Formula; Theory; n-type Schottky barrier [eV]
K(110) on top of MgWO₄(010); ML-r²SCAN+rVV10 with HSE06 band edges; 0.22
Ba(110) on Zr-ended SrZrO3(101) (orthorhombic perovskite structure); ML-r²SCAN+rVV10 with HSE06 band edges; 0.32
Co(0001) on top of HfSiO₄(100); ML-r²SCAN+rVV10 with HSE06 band edges; 2.77
RuAl(110) on top of rutile-type GeO₂(100); ML-r²SCAN+rVV10 with HSE06 band edges; 0.20
In(101) on top of rutile-type GeO₂(100); ML-r²SCAN+rVV10 with HSE06 band edges; -0.34
Ag(001) on top of La₂SiO₅(−101); ML-r²SCAN+rVV10 with HSE06 band edges; 2.81
Ce(111) on Pb-ended PbTiO3(100) (tetragonal perovskite structure); ML-r²SCAN+rVV10 with HSE06 band edges; 0.60
Mo(110) on MgSiN2(100) (β-NaFeO2 structure); ML-r²SCAN+rVV10 with HSE06 band edges; 2.79
W(110) on Sc2Si2O7(110) (thortveitite structure); ML-r²SCAN+rVV10 with HSE06 band edges; 1.74
Pb(111) on top of BaWO₄(101); ML-r²SCAN+rVV10 with HSE06 band edges; 2.71
Ag(111) on top of CaMoO₄(112); ML-r²SCAN+rVV10 with HSE06 band edges; 0.74
Na(110) on CdF2(110) (fluorite structure); ML-r²SCAN+rVV10 with HSE06 band edges; -0.22
Ga(010) on top of LaInO₃(010); ML-r²SCAN+rVV10 with HSE06 band edges; 1.45
Cu(111) on top of CaWO₄(001); ML-r²SCAN+rVV10 with HSE06 band edges; 1.21
Cu(111) on top of AlF₃(10−10); ML-r²SCAN+rVV10 with HSE06 band edges; 2.50
Ir(111) on YPO4(100) (zircon structure); ML-r²SCAN+rVV10 with HSE06 band edges; 4.24